Task: estimate the ML-DFT-r2SCAN result for C12H19N3O5 (space group C2).
Answer: average electron effective mass 8.8 m₀

Q: What does ML-r2SCAN+rVV10 give for Cs2Li2CaBr6 (space group C2/m)?
A: The average electron effective mass is 0.42 m₀.

Task: estimate the ML-r2SCAN+rVV10 result for Fr2ScBr5 (space group P4/mmm).
Answer: average electron effective mass 3.4 m₀

Task: estimate the ML-r2SCAN+U result for TaV2O6 (space group Amm2).
Answer: average electron effective mass 3.5 m₀

Task: estimate the ML-r2SCAN+U+rVV10 result for Li2FeCl4 (lithium iron(II) chloride) (space group Cmmm).
Answer: average electron effective mass 13.3 m₀

Q: What does ML-r2SCAN+rVV10, without spin-orbit coupling, over all directions give for Cs6H2ClF3 (space group I-43m)?
A: The average electron effective mass is 0.79 m₀.

Task: estimate the ML-r2SCAN+rVV10 result for C16H12N2O4S (space group P-1).
Answer: average electron effective mass 8.2 m₀

Q: What does ML-r2SCAN+U+rVV10 give for MnCu4Sn2PbCl12 (space group P-4m2)?
A: The average electron effective mass is 0.96 m₀.

Q: What does ML-DFT-r2SCAN give for Ca4Al16Cu3PbO32 (space group P2_1)?
A: The average electron effective mass is 18.1 m₀.

Task: estimate the ML-DFT-r2SCAN result for CaNd2ZnO5 (space group I4/mcm).
Answer: average electron effective mass 0.77 m₀

Task: estimate the ML-DFT-r2SCAN result for Li4Mg3BH13 (space group P4_2/n).
Answer: average electron effective mass 0.64 m₀

Q: What does ML-r2SCAN+U give for Sr3Mn2O7 (space group I4/mmm)?
A: The average electron effective mass is 0.44 m₀.

Task: estimate the ML-r2SCAN+rVV10 result for C14H14VO7 (space group C2/c).
Answer: average electron effective mass 12.4 m₀

Q: What does ML-r2SCAN+rVV10 give for C13H9CdMoO4 (space group C2/c)?
A: The average electron effective mass is 9.5 m₀.

Q: What does ML-DFT-r2SCAN give for Hg9Se4S10 (space group R3)?
A: The average electron effective mass is 0.31 m₀.

Task: estimate the ML-r2SCAN, without spin-orbit coupling, over all directions result for Ba3CuHBrF3 (space group P-1).
Answer: average electron effective mass 1.23 m₀

Q: What does ML-r2SCAN+U give for AcCr(PO4)2 (space group P-3)?
A: The average electron effective mass is 14.0 m₀.

Task: estimate the ML-r2SCAN+rVV10 result for CsNaSeF6 (space group P312).
Answer: average electron effective mass 2.57 m₀

Q: What does ML-r2SCAN+U give for Tl2ZnMnCl6 (space group Fm-3m)?
A: The average electron effective mass is 0.37 m₀.

Task: estimate the ML-DFT-r2SCAN result for RbLiHfH6 (space group P-31c).
Answer: average electron effective mass 1.21 m₀

Q: What does ML-DFT-r2SCAN give for Ba3La8AuF32 (space group Cm)?
A: The average electron effective mass is 19.8 m₀.

Task: estimate the ML-DFT-r2SCAN result for Ca2BN2Cl (space group Pnma).
Answer: average electron effective mass 0.53 m₀

Task: estimate the ML-r2SCAN+rVV10 result for K2CaNb2Cu3Se2O14 (space group P1).
Answer: average electron effective mass 5.7 m₀

Task: estimate the ML-DFT-r2SCAN result for Na3Ir(NO2)6 (sodium hexanitroiridate(III)) (space group R-3m).
Answer: average electron effective mass 6.6 m₀

Task: estimate the ML-DFT-r2SCAN result for ZnHfS3 (space group P4/mbm).
Answer: average electron effective mass 0.46 m₀

Task: estimate the ML-r2SCAN+rVV10 result for C6H4N2O7 (space group P21).
Answer: average electron effective mass 8.2 m₀

Q: What does ML-r2SCAN+rVV10 give for C19H15NO2S (space group P-1)?
A: The average electron effective mass is 7.2 m₀.

Task: estimate the ML-DFT-r2SCAN result for SrTm2S4 (space group Pnma).
Answer: average electron effective mass 0.52 m₀

Task: estimate the ML-r2SCAN+rVV10 result for ordered FrI0.2Cl0.8 (space group C2/m).
Answer: average electron effective mass 0.37 m₀

Task: estimate the ML-r2SCAN+rVV10 result for La3NaGeSe7 (space group P6_3).
Answer: average electron effective mass 0.91 m₀

Task: estimate the ML-r2SCAN+U result for BaV2(I2O7)2 (space group P-1).
Answer: average electron effective mass 6.5 m₀

Q: What does ML-r2SCAN+rVV10 give for Cs6SrCa2I8Cl4 (space group P-4m2)?
A: The average electron effective mass is 0.47 m₀.